ML-r2SCAN+rVV10 shifted to the HSE06 gap predicts that Cs2TlK3Cl6 (space group R-3) has a direct-transition absorption onset at α = 10 × 10⁴ cm⁻¹ of 5.48 eV.
ML-r2SCAN+U+rVV10 shifted to the HSE06 gap gives CoCdBr4 (space group I4_1/amd) a direct-transition absorption onset at α = 10 × 10⁴ cm⁻¹ of 4.33 eV.
ML-r2SCAN shifted to the HSE06 gap gives MgSiN2 (space group I-42d) a direct-transition absorption onset at α = 10 × 10⁴ cm⁻¹ of 6.22 eV.
ML-r2SCAN+rVV10 shifted to the HSE06 gap predicts that Cd3K2Cl8 (space group C2/m) has a direct-transition absorption onset at α = 10 × 10⁴ cm⁻¹ of 6.06 eV.
ML-r2SCAN+rVV10 shifted to the HSE06 gap predicts that SnTlRbCl6 (space group P312) has a direct-transition absorption onset at α = 10 × 10⁴ cm⁻¹ of 4.49 eV.
ML-r2SCAN+rVV10 shifted to the HSE06 gap predicts that α-Tl2Te2O5 has a direct-transition absorption onset at α = 10 × 10⁴ cm⁻¹ of 3.90 eV.
ML-r2SCAN+rVV10 shifted to the HSE06 gap predicts that C14H9MgN6S (space group Ama2) has a direct-transition absorption onset at α = 10 × 10⁴ cm⁻¹ of 2.66 eV.
ML-r2SCAN shifted to the HSE06 gap gives Na3ThNb3Cl14 (space group P-1) a direct-transition absorption onset at α = 10 × 10⁴ cm⁻¹ of 1.87 eV.
ML-r2SCAN+rVV10 shifted to the HSE06 gap predicts that PtAs2S6 (space group R3) has a direct-transition absorption onset at α = 10 × 10⁴ cm⁻¹ of 2.00 eV.
ML-r2SCAN shifted to the HSE06 gap gives Nb5HgCs4O15Cl (space group P4) a direct-transition absorption onset at α = 10 × 10⁴ cm⁻¹ of 4.51 eV.
ML-r2SCAN+rVV10 shifted to the HSE06 gap predicts that AgYBaTeSe2 (space group Cmcm) has a direct-transition absorption onset at α = 10 × 10⁴ cm⁻¹ of 3.23 eV.
ML-r2SCAN shifted to the HSE06 gap predicts that Ra3La4Y2Zn3O15 (space group P-1) has a direct-transition absorption onset at α = 10 × 10⁴ cm⁻¹ of 5.89 eV.
ML-r2SCAN+U shifted to the HSE06 gap predicts that Fe4Fr7F15 (space group P2_1/c) has a direct-transition absorption onset at α = 10 × 10⁴ cm⁻¹ of 6.87 eV.
ML-r2SCAN+U shifted to the HSE06 gap predicts that Na2CeCrF8 (space group Pmn21) has a direct-transition absorption onset at α = 10 × 10⁴ cm⁻¹ of 8.00 eV.
ML-r2SCAN shifted to the HSE06 gap gives Rb3Ce2PuS6 (space group C2/m) a direct-transition absorption onset at α = 10 × 10⁴ cm⁻¹ of 4.41 eV.
ML-r2SCAN shifted to the HSE06 gap predicts that BaSr3Ti4O12 (space group P4/mmm) has a direct-transition absorption onset at α = 10 × 10⁴ cm⁻¹ of 3.99 eV.
ML-r2SCAN shifted to the HSE06 gap with spin–orbit coupling gives C12F10O12Zr3 (space group C2/c) a direct-transition absorption onset at α = 10 × 10⁴ cm⁻¹ of 4.39 eV.
ML-r2SCAN shifted to the HSE06 gap gives Ca2InAlO5 (space group Cmc21) a direct-transition absorption onset at α = 10 × 10⁴ cm⁻¹ of 5.69 eV.
ML-r2SCAN+rVV10 shifted to the HSE06 gap gives HgClBr (space group Ima2) a direct-transition absorption onset at α = 10 × 10⁴ cm⁻¹ of 4.10 eV.
ML-r2SCAN shifted to the HSE06 gap predicts that CsTlF4 (space group P3121) has a direct-transition absorption onset at α = 10 × 10⁴ cm⁻¹ of 5.30 eV.
ML-r2SCAN shifted to the HSE06 gap gives AlCoCuSe3 (space group Cm) a direct-transition absorption onset at α = 10 × 10⁴ cm⁻¹ of 2.17 eV.
ML-r2SCAN shifted to the HSE06 gap gives Sc3PtLi3O8 (space group R-3m) a direct-transition absorption onset at α = 10 × 10⁴ cm⁻¹ of 5.33 eV.
ML-r2SCAN+U shifted to the HSE06 gap gives Na2WF6 (space group P42/mnm) a direct-transition absorption onset at α = 10 × 10⁴ cm⁻¹ of 6.44 eV.
ML-r2SCAN+rVV10 shifted to the HSE06 gap predicts that ZrO2I2 (space group P-1) has a direct-transition absorption onset at α = 10 × 10⁴ cm⁻¹ of 2.93 eV.
ML-r2SCAN+rVV10 shifted to the HSE06 gap gives SnRaRb2S4 (space group I-42m) a direct-transition absorption onset at α = 10 × 10⁴ cm⁻¹ of 4.21 eV.
ML-r2SCAN+rVV10 shifted to the HSE06 gap predicts that In2TlK3Cl6 (space group C2/m) has a direct-transition absorption onset at α = 10 × 10⁴ cm⁻¹ of 4.34 eV.
ML-r2SCAN+rVV10 shifted to the HSE06 gap predicts that C9H3GaO6 (space group P4_322) has a direct-transition absorption onset at α = 10 × 10⁴ cm⁻¹ of 4.91 eV.
ML-r2SCAN+rVV10 shifted to the HSE06 gap gives CePuCd2Cl12 (space group P-3m1) a direct-transition absorption onset at α = 10 × 10⁴ cm⁻¹ of 3.39 eV.
ML-r2SCAN shifted to the HSE06 gap gives BVO4 (space group I41md) a direct-transition absorption onset at α = 10 × 10⁴ cm⁻¹ of 2.90 eV.
ML-r2SCAN shifted to the HSE06 gap predicts that RbK(BrO3)2 (space group C2/c) has a direct-transition absorption onset at α = 10 × 10⁴ cm⁻¹ of 5.99 eV.
ML-r2SCAN shifted to the HSE06 gap predicts that MgTiF6 (space group P-1) has a direct-transition absorption onset at α = 10 × 10⁴ cm⁻¹ of 7.00 eV.
ML-r2SCAN shifted to the HSE06 gap gives Fe2ScCF5 (space group P2_1) a direct-transition absorption onset at α = 10 × 10⁴ cm⁻¹ of 2.97 eV.